Surrogate-model predictions

Q: What does ML-estimated r²SCAN+rVV10 give for the Ca$_2$SnO$_4$(010)/MgBr$_2$(0001) interface?
A: The work of separation is 0.3 J/m².

Task: estimate the ML-estimated r²SCAN+rVV10 result for the Nb$_3$Al$_2$C(100)/Ta(100) interface.
Answer: work of separation 4.4 J/m²

Q: What does ML-estimated r²SCAN+rVV10 give for the Mo(110)/Zr$_3$AlN(021) interface?
A: The work of separation is 4.3 J/m².

Q: What does ML-estimated r²SCAN+rVV10 give for the TaS$_3$(10$\bar{2}$)/NiGe(001) interface?
A: The work of separation is 0.8 J/m².

Task: estimate the ML-estimated r²SCAN+rVV10 result for the Fe$_3$Al(111)/YSF(0001) interface (remark: this method failed a lab check: work of separation).
Answer: work of separation 1.3 J/m²

Task: estimate the ML-estimated r²SCAN+rVV10 result for the VN(100)/SrS$_2$(112) interface (remark: this method failed a lab check: work of separation).
Answer: work of separation 1 J/m²

Task: estimate the ML-estimated r²SCAN+rVV10 result for the Hf(10$\bar{1}$0)/PtSi(101) interface.
Answer: work of separation 4.1 J/m²

Q: What does ML-estimated r²SCAN+rVV10 give for I4/mmm TiAl3(112) on Pmc21 AlGaN2(010) [wurtzite (10-10)] (remark: this method failed a lab check: work of separation)?
A: The work of separation is 2.5 J/m².

Q: What does ML-estimated r²SCAN+rVV10 give for the Pb(001)/wurtzite-type BeO(10$\bar{1}$0) interface (remark: this method failed a lab check: a work of adhesion's change between two substrates)?
A: The work of separation is 0.4 J/m².

Task: estimate the ML-estimated r²SCAN+rVV10 result for the HoHg(110)/tetragonal MoO$_2$(100) interface.
Answer: work of separation 2.5 J/m²

Q: What does ML-estimated r²SCAN+rVV10 give for the Cu(110)/YGa$_2$(0001) interface?
A: The work of separation is 3.1 J/m².

Q: What does ML-estimated r²SCAN+rVV10 give for the ZnGeN$_2$(010)/MgSc$_2$S$_4$(100) interface?
A: The work of separation is 1.4 J/m².